Surrogate-model predictions

Nb(111) [Im-3m] covered by ThRh3(100) [Pm-3m]
functional: ML-estimated r2SCAN+rVV10
work of interfacial separation: 5.63 J/m²

CaSO4(010) [Cmcm] covered by PbSe(100) [Fm-3m]
functional: ML-estimated r2SCAN+rVV10
work of interfacial separation: 0.26 J/m²